ML-r2SCAN, quasi-harmonic to first order predicts that HeLa8N8 (F-43m) has a direction-averaged linear expansion coefficient αL(300 K) computed with the r2SCAN functional of 8.4 ppm/K.

ML-DFT (r2SCAN) gives a crystalline TiW electrode on a-ZrO2 (remark: a learned potential made the glass) a rigid work of separation of 4.10 J m-2.

ML-r2SCAN+rVV10 predicts that Zr3Ga3Al (C2/m) has a predicted bandgap energy of 0.00 eV.

ML-DFT (r2SCAN) gives ZrCr2 on ZnS(110) an areal energy density of the interface of -0.15 J m-2.

ML-r2SCAN+rVV10 with HSE06 band edges predicts that Mn on Sc's site in BaAgScSe3 (P21/m) (remark: further charges may be stable) has a (1-/0) CTL above the VBM of 0.26 eV.

ML-r2SCAN+rVV10 with HSE06 band edges predicts that Fm-3m Ag(110) on P212121 BeO2H2(011) (remark: this method failed a lab check) has a Schottky barrier Φn of 2.47 eV.

ML-r2SCAN+rVV10 gives the (001) facet of CaCrO4·H2O (Pbca) a surface energy of 0.52 J m-2.

ML-r2SCAN with HSE06 band edges predicts that InAlAs2(001) covered by Hf2Ga3 (remark: this method failed a lab check) has a Schottky barrier Φn of 0.53 eV.

ML-r2SCAN with HSE06 band edges predicts that O_{F} in LuMoO4F (C2/m) (remark: further charges may be stable) has a (0/1+) CTL above the VBM of 1.28 eV.

ML-r2SCAN+rVV10 predicts that the monolayer α-In2Se3 (tetrahedral In down)/Ga(010) interface has an unrelaxed W_sep of 0.47 J m-2.

ML-r2SCAN+rVV10 gives amorphous 71.5ZnO–16.8SnO2–7.3In2O3–4.5Ga2O3 (mol%) (remark: a learned potential made the glass) a Young's modulus (Y) of 104 GPa.

an ML model of a dielectric-dependent hybrid + spin-orbit coupling gives BiScO3/SrSn0.5Ti0.5O3 on BiAl0.5Lu0.5O3(001) (remark: this method failed a lab check) a ΔEc (second layer relative to the first layer) of 0.49 eV.

ML-r2SCAN+rVV10 with HSE06 band edges gives Nd2O2S(0001) [P-3m1] with a LaSe(100) [Fm-3m] overlayer (remark: this method failed a lab check; 4f levels left out) a Schottky barrier Φn of 0.40 eV.

ML-DFT (r2SCAN) predicts that V_{O}^{0} in Ge2ON2 (C2/c) (under oxygen-rich conditions) has an E_f of 3.21 eV.

ML-r2SCAN+rVV10 gives amorphous 95.3SiO2–4.7Na2O (mol%) (remark: a learned potential made the glass) a formation energy relative to the pure elements of -2.95 eV per atom.

ML-r2SCAN+rVV10 with HSE06 band edges gives the monolayer WSSe (S side down)/Zr(0001) interface (remark: this method failed a lab check) a Schottky barrier Φn of 0.70 eV.